Rough figures, taken from calculations and perturbed at random.

As for Br (interstitial) at the boundary between the Si0.5Ge0.5 layer and the underlying Ge(001) (at a coverage of 1.55 × 10¹⁴ atoms cm⁻²) (remark: the alloy is an ordered stand-in), the energy relative to the main interface site (as an interstitial, in the interior of Ge) with approximate DFT-r2SCAN comes out at 0.2 eV.
Our approximate DFT-r2SCAN estimate of the energy relative to the main interface site (as an interstitial, in the interior of Al0.5Ga0.5As) for the Al0.5Ga0.5As/GaAs(001) heterojunction with an interfacial F interstitial (at a coverage of 1.56 × 10¹⁴ atoms cm⁻²) is about 0.06 eV.
Approximate DFT-r2SCAN energy relative to the main interface site (in place of Si, in the sixth atomic layer of Si) for substitutional Be on Ge or Si sites at the Si0.5Ge0.5/Si(111) interface (at a coverage of 1.95 × 10¹⁴ atoms cm⁻²) (remark: the alloy is an ordered stand-in): about 0.58 eV.
If approximate DFT-r2SCAN is used for substitutional C on Ge or Si sites at the Si0.75Ge0.25/Si(110) interface (at a coverage of 1.19 × 10¹⁴ atoms cm⁻²) (remark: the alloy is an ordered stand-in), the resulting energy relative to the main interface site (in place of Ge, in the interior of Si0.75Ge0.25) is about 0.0 eV.
Within approximate DFT-HSE06, the energy relative to the main interface site (in place of Ga, in the interior of In0.25Ga0.75N) for Zn replacing Ga or In at the interface of In0.25Ga0.75N grown on GaN(0001) (at a coverage of 2.85 × 10¹⁴ atoms cm⁻²) comes to about -0.07 eV.
For In replacing Al or Ga at the interface of AlAs grown on GaAs(001) (at a coverage of 1.56 × 10¹⁴ atoms cm⁻²), the energy relative to the main interface site (in place of Al, in the interior of AlAs) at the approximate DFT-HSE06 level of theory is -0.05 eV.
For substitutional In on Ge or Si sites at the Si0.5Ge0.5/Si(001) interface (at a coverage of 1.69 × 10¹⁴ atoms cm⁻²) (remark: the alloy is an ordered stand-in), approximate DFT-r2SCAN gives the energy relative to the main interface site (in place of Si, in the third atomic layer of Si) as about 0.2 eV.
Turning to Te in place of Ge or Si at the interface of Ge on Si0.25Ge0.75(001) (1.59×10¹⁴ per cm²) (remark: the alloy is an ordered stand-in), the approximate DFT-HSE06 energy relative to the main interface site (in place of Ge, in the interior of Si0.25Ge0.75) amounts to about 0.01 eV.
The approximate DFT-r2SCAN result for the energy relative to the main interface site (in place of Si, in the interior of Si0.5Ge0.5) of substitutional Sn on Ge or Si sites at the Si0.5Ge0.5/Si(111) interface (at a coverage of 1.95 × 10¹⁴ atoms cm⁻²) (remark: the alloy is an ordered stand-in) is about 0.1 eV.
